Crystal  Space group  Functional  Result
NaPd6PuO8  Pm-3  ML-r2SCAN  bulk modulus B 182 GPa
OsReNb3 (1 1 0) surface  P-4, #81  ML-r2SCAN  vacuum work function 4.0 eV